# Estimates from a network trained on simulations (not first-principles results)

formula	symmetry	case	functional	remark	result
hexagonal LaSeF(101̄0) deposited on 6H SiC(0001)B	-	-	ML-r²SCAN+rVV10	-	shortest distance across 1.61 Å
Pd₄Y₃La	P4/mmm, No. 123	-	ML-r2SCAN	-	net magnetic moment 0.000 μB per atom
TiFeOsSi	F-43m	Ge on Fe's site	ML-r²SCAN with HSE06 band edges	further charges may be stable	transition level below conduction band (0/-1) 0.23 eV
Pb(111)/C-terminated tungsten carbide-structured WC(0001)	-	-	ML-r²SCAN+rVV10	this method failed a lab check	work of adhesion (at most twice the metal's surface energy) 0.95 J/m²
Ag₂Li₃K₃O₄	Pnma, No. 62	-	ML-HSE06	-	refractive index 1.80
C₁₄H₂₄Cl₁₂CoN₈Nb₆	R3m, No. 160	-	ML-r²SCAN+rVV10 and HSE06	-	reflectance below the gap 0.084
Ru₂Ni₂CuCrZn	I4₁/amd, No. 141	-	ML-r2SCAN	-	plasmonic quality −ε1/ε2 at 633 nm 0.26
CoCu₂Si	Cmce, No. 64	-	ML-r2SCAN	-	states at Fermi level 0.343 per eV per atom
Al₁₉AuCa₅	I4mm, No. 107	-	ML-r2SCAN	-	reflectance (650 nm) 60.7 %
CaGeO₂Se	P4mm, No. 99	-	ML-r2SCAN	-	largest longitudinal d 8.2 pC/N
MnBeSe₂	P4̄m2, No. 115	at T = 300 K	ML-r²SCAN+rVV10	-	frequency below which heat is carried (90%) 118 cm-1
Al₁₆Rh₇Zr₆	Fm3̄m, No. 225	-	ML-r2SCAN	-	interband ε2 (1.5 eV) 19.8
BaSc2Zr2O	P4/mmm	-	ML-r²SCAN+rVV10	-	hydrostatic bulk modulus 66 GPa
Li2CoS2	Ibam	-	ML-r2SCAN	-	Curie Weiss temperature -446 K
K3Li2CuF9	P-3m1	-	ML-r2SCAN	-	bulk over shear modulus 1.79
Cu3Zn(OH)6Cl2	R-3m	-	ML-r²SCAN and HSE06	-	electronic polarisability 19.7 Å³ per formula unit
double perovskite TiZnLa₂O₆	-	-	ML-r2SCAN	-	total infrared intensity 11896 km/mol
Ca5TaN5	Cm	-	ML-r2SCAN	-	Poisson ratio 0.291
Ru₂DyB₂	Fddd, No. 70	-	ML-r2SCAN	-	states at Fermi level 0.303 per eV per atom
Hg₅Tl₄Te₃Se₄	C2/c, No. 15	Hᵢ	ML-r²SCAN, against HSE06's band edges	-	defect's deepest level, from the nearer band edge 0.344 eV
AlInNi₂Rh₂Mn₂	R3m, No. 160	-	ML-r2SCAN	-	mean interband ε2 from 800 to 2500 nm 19.7
tetragonal YSi₂(001) deposited on orthorhombic CdP₂(100)	-	-	ML-r²SCAN+rVV10	-	shortest distance across 2.39 Å
Ni₃Co₆Mn₆As₈	P1, No. 1	-	ML-r2SCAN	-	cohesive energy with spin-orbit coupling 3.96 eV/atom
SnGaCsBr₃Cl₃	Pmm2, No. 25	-	ML-r²SCAN + SOC	-	valence spin splitting 3.04 meV